ML-r2SCAN+rVV10 predicts that amorphous magnesium titanium lanthanum oxide (Mg0.59Ti0.23La0.18O1.32) (remark: a learned potential made the glass) has a formation energy per atom of -3.19 eV per atom.

ML-r2SCAN+rVV10 gives amorphous Ga41Zn42Mg17 oxide (remark: a learned potential made the glass) a formation energy per atom of -1.97 eV per atom.